Machine-learning estimates for known or invented materials (not calculations).

Within ML-r2SCAN+rVV10, ML phosphorene in contact with In(101) is found to have a unrelaxed work of separation of 0.51 J/m².

Within ML-r²SCAN, MgRh2Ge (space group Cmcm) is found to have an estimated band gap of 0.00 eV.

Within ML-r2SCAN+rVV10, KEr3Se5 (space group Pnma) is found to have an electron effective mass of 0.61 electron masses.

A cesium antisite on the plutonium site in Cs$_3$PuBr$_6$ (space group P2$_1$/c) was studied in ML-HSE (remark: further charges may be stable), where its transition level above valence band (+1/0) equals 0.56 eV.

Within ML-r²SCAN, Ag/Ni site exchange in Y$_4$NiAg$_3$ (space group P4/mmm) (charge: 0) is found to have an energy to exchange two nearby atoms of 0.07 eV.

CaAgInSe$_3$ (space group Cm) was studied in ML-r2SCAN and r2SCAN+rVV10, where its electronic permittivity equals 5.98.

Within ML-r2SCAN with HSE06's shift, amorphous Si47B44Zr9 oxynitride with 59% N (remark: a learned potential made the glass; this method failed a lab check) is found to have an estimated Tauc gap of 3.84 eV.

Within ML-r2SCAN+rVV10, ML MoS$_2$ in contact with Cd(0001) is found to have a unrelaxed work of separation of 0.49 J/m².